Tl4MgTe7 [P-421m] was studied in ML-r²SCAN+rVV10, where its formation energy per atom including spin-orbit coupling equals -0.30 eV atom⁻¹.
Within ML-DFT-r2SCAN, Y$_6$Mg$_2$Sn$_5$Ir$_3$Pd$_6$ [P4mm, no. 99] is found to have a formation energy per atom including spin-orbit coupling of -0.83 eV atom⁻¹.